Within ML-r2SCAN, from the Fermi surface, cubic KBaTa2In6 [No. 225] is found to have an average Drude plasma frequency of 2.91 eV.
Ti3PoMoO8 [Cmcm] was studied in ML-r²SCAN, where its Drude plasma energy ħΩ_p equals 1.54 eV.
Within ML-r²SCAN, cubic TmAgAl2 [No. 204] is found to have a Drude plasma energy ħΩ_p of 3.06 eV.
monoclinic Ba3Sr2IrPt3Rh [No. 12] was studied in ML-r²SCAN, where its Drude plasma energy ħΩ_p equals 1.87 eV.
rhombohedral Ca2Cu2Al3 [No. 166] was studied in ML-r²SCAN, where its Drude plasma energy ħΩ_p equals 4.52 eV.
HfZnIn [P-6m2] was studied in ML-r²SCAN, where its Drude plasma energy ħΩ_p equals 4.02 eV.
orthorhombic Y2BeSi2 [No. 38] was studied in ML-r²SCAN, where its Drude plasma energy ħΩ_p equals 3.07 eV.
Ta12Nb12Sn7C12 [P-6m2] was studied in ML-r²SCAN, where its Drude plasma energy ħΩ_p equals 3.69 eV.
Within ML-r²SCAN, cubic FeNi9SnMo [No. 217] is found to have a Drude plasma energy ħΩ_p of 2.28 eV.
tetragonal iron disilicide (FeSi2) [No. 139] was studied in ML-r²SCAN, where its Drude plasma energy ħΩ_p equals 2.33 eV.
tetragonal Zr9Ti3Co20Ge12 [No. 99] was studied in ML-r²SCAN, where its Drude plasma energy ħΩ_p equals 2.02 eV.
monoclinic ScWB4 [No. 10] was studied in ML-r²SCAN, where its Drude plasma energy ħΩ_p equals 3.94 eV.
hexagonal YNiGe [No. 189] was studied in ML-r²SCAN, where its Drude plasma energy ħΩ_p equals 3.21 eV.
Within ML-r²SCAN, CoPt5Pd2 [Immm] is found to have a Drude plasma energy ħΩ_p of 5.40 eV.
Within ML-r²SCAN, Yb7ZrNi4BiAs2 [P42/m] is found to have a Drude plasma energy ħΩ_p of 1.59 eV.
orthorhombic ZrFe4Si2 [No. 58] was studied in ML-r²SCAN, where its Drude plasma energy ħΩ_p equals 2.76 eV.